# ML estimates for known or invented materials (not simulated directly)

With ML-r²SCAN, we obtain for a neutral nickel vacancy in NiRhAl₂ in Pmma (nickel chemical potential at its upper limit) an energy of formation of 1.0 eV.
With ML-r²SCAN, we obtain for Mn₆NbSi₂P₉Pd₁₂ in Cm a predicted band gap of 0.0 eV.
With ML-r²SCAN, we obtain for Sr2ScGaO5 in Ima2 an average lattice thermal conductivity κL at 300 K without isotope scattering (Boltzmann transport equation, r2SCAN) of 3.0 W/m·K.
With ML-revTPSS, we obtain for Sc₂Ga₃C₄ in P3̄m1 an E_f of -0.2 eV per atom.
Calculations on Hf2TlP in P63/mmc with ML-r²SCAN yield an E_f of -0.8 eV per atom.
Calculations on a-Ag₀.₂₄Te₀.₄₇S₀.₂₉ with ML-r²SCAN with HSE06's shift (remark: a learned potential made the glass; this method failed a lab check) yield a predicted optical gap E_opt from Tauc extrapolation of 0.4 eV.
Calculations on V-terminated VB₂(0001) covered by Rh(001) with ML-r²SCAN+rVV10 (remark: this method failed a lab check) yield a work of interfacial separation per unit area of 6.3 J m-2.
With ML-r²SCAN+rVV10, we obtain for Y₃P₂F₂ in R3̄m a bulk elastic modulus of 94 GPa.
Calculations on Cu₇BMo₂O₁₄ in P4/mmm with ML-HSE yield a predicted band gap of 1.4 eV.
With ML-r²SCAN+U, we obtain for K3Cr4InSn4O16 in Pm a hole eff. mass of 5 mₑ.
Calculations on the interface of Ga₀.₁₈₇₅In₀.₈₁₂₅As with In₀.₀₆₂₅Al₀.₉₃₇₅As₀.₄₃₇₅Sb₀.₅₆₂₅ (substrate: InP(001)) with ML-HSE06 + spin-orbit coupling (remark: this method failed a lab check) yield a conduction band offset Ec(In₀.₀₆₂₅Al₀.₉₃₇₅As₀.₄₃₇₅Sb₀.₅₆₂₅) − Ec(In₀.₈₁₂₅Ga₀.₁₈₇₅As) of 1.1 eV.
With ML-LDA, we obtain for the (112̄0) surface of BaPtCu₂ in R3m a γ_surf of 1.1 J m-2.
Calculations on a-Al₀.₂₉Te₀.₅₈S₀.₁₃ with ML-r²SCAN+rVV10 (remark: a learned potential made the glass) yield a modulus of elasticity in tension of 25 GPa.
With ML-r²SCAN+rVV10, we obtain for Fm3̄m ThP(100) with a Pnma GeSe(001) overlayer (remark: this method failed a lab check) an interface separation energy of 1.0 J m-2.
Calculations on F4̄3m GaAs(110) with a Pm3̄m TbZn(111) overlayer with ML-r²SCAN+rVV10 (remark: this method failed a lab check) yield an interface separation energy of 2.2 J m-2.
Calculations on W2FeGe2 in P4/m with ML-LDA yield an elastic shear modulus of 94 GPa.
With ML-r²SCAN, we obtain for Sr₂PtO₄ in Pbam an elastic shear modulus of 53 GPa.
Calculations on the (401) surface of RbB₃O₈ in C2/m with ML-r²SCAN+rVV10 yield a VBM depth below vacuum of 6.1 eV.
With ML-optB88-vdW, we obtain for Tl3VSe4 in Pnma an E_f of -0.5 eV per atom.
With ML-r²SCAN with HSE06 band edges, we obtain for interstitial Ge in Zn2GeO4 in R-3 (in the growth that favours it most) (remark: further charges may be stable) a defect formation energy at mid-gap of 1.1 eV.
Calculations on Cu with Ga in solid solution (750 K) with ML-r²SCAN yield a free energy of solute segregation to grain boundaries of -0.2 eV.
With ML-r²SCAN with HSE06 band edges, we obtain for a calcium vacancy in CaLa₂Te₄ in P2₁/m (at the chemical potential limit most favorable to the defect) (remark: further charges may be stable) a defect formation energy at mid-gap of 1.1 eV.
Calculations on As(011̄2)/1L InSe with ML-r²SCAN+rVV10 yield an ideal work of separation (unrelaxed) of 0.3 J m-2.
Calculations on nitrogen on the magnesium site in calcium magnesium nitride (CaMg₂N₂) in P3̄m1 with ML-HSE (remark: further charges may be stable) yield a charge-state transition level (0/1-) referenced to the VBM of 1.5 eV.
Calculations on AsSeI in P1 with ML-r²SCAN+rVV10 yield an electron effective mass of 0.5 mₑ.
With ML-r²SCAN+U, we obtain for MnSbO₂ in R3̄m an elastic shear modulus of 42 GPa.
Calculations on a P2₁/m HfSe₃(001)/Ibam SiS₂(010) heterostructure with ML-r²SCAN+rVV10 with HSE06 band edges yield a valence band offset Ev(HfSe₃) − Ev(SiS₂) of 1.2 eV.
Calculations on Ca₈Cr₄Fe₄S₁₅O₅ in P1̄ with ML-HSE yield an εs of 17.
With ML-r²SCAN with hybrid band edges, we obtain for an a-Si₀.₇Nb₀.₃O₁.₈₄N₀.₂ gate dielectric on SiGe (remark: a learned potential made the glass; this method failed a lab check) a conduction band offset (CBO, Si₀.₇Nb₀.₃O₁.₈₄N₀.₂ minus SiGe) of 1.4 eV.
Calculations on Kochi's catalyst (Li₂CuCl₄) in Pnma with ML-r²SCAN (remark: without LO-TO splitting) yield a highest phonon wavenumber at q = 0 (without LO–TO splitting) of 359 cm-1.
With ML-r²SCAN, we obtain for LiMgPaF₈ in C2/c a r2SCAN-calculated ε_inf of 2.2.
Calculations on La₂Cu₄InSi₃ in P4̄m2 with ML-r²SCAN yield a predicted band gap of 0.0 eV.